Values estimated by a neural network.

Calculations on F4̄3m GaSb(111)B covered by P6/mmm ThNi₂(101̄1), lattice match 2 with ML-r²SCAN+rVV10 with HSE06 band edges (remark: this method failed a lab check) yield an electron Schottky barrier of 0.55 eV.
With ML-DFT (r2SCAN), we obtain for crystalline Ta₃TiN₄ on an a-ZrO₂ substrate (remark: a learned potential made the glass) an unrelaxed W_sep of 1.92 J m-2.
Calculations on 1L arsenene contacted by Cd(101̄0) with ML-r²SCAN+rVV10 with HSE06 band edges (remark: this method failed a lab check) yield an electron Schottky barrier of 0.61 eV.
With ML-DFT (r2SCAN), we obtain for a Gd₁₂Nb₃PO₂₈(1 0 1) slab (#12) an E_surf of 0.96 J m-2.
Calculations on CaCu₉Ga₄ (#140) with ML-DFT (r2SCAN) yield an incompressibility of 118 GPa.
Calculations on an arsenic antisite on the beryllium site (As(Be)) in K₂Be₅As₄ (#63) (at the allowed chemical potentials that minimize its formation energy) with ML-r²SCAN+rVV10 with HSE06 band edges (remark: further charges may be stable) yield an E_form (EF at midgap) of 2.03 eV.
Calculations on Cu₂Cr₃SiSe₈ (#166) with ML-DFT (r2SCAN) (remark: without LO-TO splitting) yield an ω_max(Γ) of 326 cm-1.
Calculations on melt-quenched amorphous SnO₂-In₂O₃-ZnO-ZrO₂ (22.6 mol% ZnO, 13 mol% In₂O₃ and 11.3 mol% ZrO₂, balance SnO₂) with ML-DFT (r2SCAN) (remark: a learned potential made the glass) yield a static k value of 15.9.
Calculations on AgTeH6C4N8 (P-1) with ML-r²SCAN+rVV10 (remark: without LO-TO splitting) yield an ω_max(Γ) of 3446 cm-1.
Calculations on GaN with an a-Cr₀.₇In₀.₃O₁.₈₅ overlayer with ML-r²SCAN with hybrid band edges (remark: a learned potential made the glass; this method failed a lab check) yield an electron barrier height of 0.35 eV.
With ML-r²SCAN+U, we obtain for RbNa₂Mn₃(P₂O₇)₂Br (#15) a formation energy of -2.46 eV per atom.
Calculations on Ca₂P₂S₆ (#9) (300 K) with ML-DFT (r2SCAN) yield a lattice contribution to thermal conductivity in the isotopically pure limit of 0.84 W/m-K.
Calculations on 1L HfSe₂ contacted by TiN(100) with ML-r²SCAN+rVV10 with HSE06 band edges (remark: this method failed a lab check) yield an electron Schottky barrier of 0.14 eV.
Calculations on Nb/α-Ga₂O₃(0001) with ML-r²SCAN with HSE06 band edges (remark: this method failed a lab check) yield an electron Schottky barrier of 0.32 eV.
Calculations on trisilicon tetranitride (#215) with ML-r²SCANh yield a high-frequency dielectric constant of 4.18.
Calculations on melt-quenched amorphous Ge₃₆Se₂₉Te₂₃Si₁₂ with ML-r²SCAN+D3 (remark: a learned potential made the glass) yield a formation energy per atom of -0.07 eV per atom.
With ML-r²SCAN+rVV10 with HSE06 band edges, we obtain for P4₂/mnm MgSb₂O₆(101) covered by P6/mmm NdGa₂(101̄1) (remark: this method failed a lab check; 4f levels left out) an electron Schottky barrier of -0.14 eV.
Calculations on Sr2Be17 (R-3m) with ML-r²SCAN+rVV10 yield an incompressibility of 81 GPa.
With ML-DFT (r2SCAN), we obtain for ScCuPdZn (#216) an intraband plasma frequency of 6.21 eV.
With ML-r²SCAN+U, we obtain for K₅CaNi₆O₁₂ (#20) an estimated Eg of 0.68 eV.
With ML-r²SCAN+rVV10, we obtain for In₄Rh₃S (#186) an incompressibility of 112 GPa.
With ML-DFT (r2SCAN), we obtain for a neutral tellurium monovacancy (V(Te)) in BeHg₂Cd₂Te₅ (#5) (tellurium chemical potential at its upper limit) a defect formation energy of 1.64 eV.
Calculations on MgGaHgGeS₄ (#2) with ML-r²SCAN+rVV10 yield an incompressibility of 30.2 GPa.
With ML-DFT (r2SCAN), we obtain for TiGeRuO₆ (#62) an electron band mass of 3.3 m₀.